Estimated by a model fitted to DFT

baddeleyite-type hafnium oxide, O self-interstitial complexed with an Al substitutional on Hf | ML-predicted DFT-HSE06 (remark: shallow levels aren't counted) | transition level (-1/-3) above E_v 2.78 eV
cubic indium oxide, Li substitutional on In complexed with a Li substitutional on In | ML-estimated DFT-HSE06 (remark: shallow levels aren't counted) | donor level (+1/0) above E_v 0.42 eV
4H-SiC in P63mc, vanadium (V, which isn't a vacancy) on C's site next to vanadium (V, which isn't a vacancy) on C's site | estimated DFT-HSE06 (remark: shallow levels aren't counted) | triple donor level (+3/+2) above E_v 0.03 eV
rutile SnO2 in P42/mnm, Mg on Sn's site next to N on O's site | ML-DFT-HSE06 (remark: shallow levels aren't counted) | transition level (+5/+4) above E_v 0.14 eV
aluminum nitride, Y substitutional on Al complexed with a Ga substitutional on N | estimated DFT-HSE06 (remark: shallow levels aren't counted) | donor level (+1/0) above E_v 2.49 eV
germanium, F interstitial defect complexed with Re on a lattice site | ML-DFT-HSE06 (remark: shallow levels aren't counted) | double donor level (+2/+1) above E_v 0.38 eV
zinc oxide, Be substitutional on Zn complexed with a Be substitutional on Zn | estimated DFT-HSE06 (remark: shallow levels aren't counted) | donor level (+1/0) above E_v 0.39 eV
hexagonal germanium dioxide, Y substitutional on Ge complexed with a W substitutional on Ge | surrogate DFT-HSE06 (remark: shallow levels aren't counted) | double donor level (+2/+1) above E_v 0.65 eV
m-zirconia, O self-interstitial complexed with a Mn substitutional on Zr | estimated DFT-HSE06 (remark: shallow levels aren't counted) | transition level (-1/-3) above E_v 2.67 eV
gallium nitride, Be interstitial defect complexed with a Br substitutional on N | ML-DFT-HSE06 (remark: shallow levels aren't counted) | transition level (+2/0) above E_v 3.07 eV
cubic yttrium oxide, Zr substitutional on Y complexed with an As substitutional on Y | ML-DFT-HSE06 (remark: shallow levels aren't counted) | transition level (+3/+1) above E_v 2.53 eV
corundum (alumina), Sn substitutional on Al complexed with a Cl substitutional on O | ML-estimated DFT-HSE06 (remark: shallow levels aren't counted) | transition level (+2/0) above E_v 5.12 eV
cubic scandium oxide in Ia-3, No. 206, C interstitial defect complexed with a Li substitutional on Sc | ML-DFT-HSE06 (remark: shallow levels aren't counted) | double acceptor level (-1/-2) above E_v 4 eV
gallium arsenide, Sb substitutional on Ga complexed with a Re substitutional on Ga | surrogate DFT-HSE06 (remark: shallow levels aren't counted) | triple donor level (+3/+2) above E_v 0.08 eV
tetragonal hafnium silicate in I4₁/amd, No. 141, Zr substitutional on Hf complexed with a P substitutional on Si | surrogate DFT-HSE06 (remark: shallow levels aren't counted) | double acceptor level (-1/-2) above E_v 6.39 eV
hexagonal boron nitride, H interstitial defect complexed with a Mo substitutional on B | ML-DFT-HSE06 (remark: shallow levels aren't counted) | double donor level (+2/+1) above E_v 1.14 eV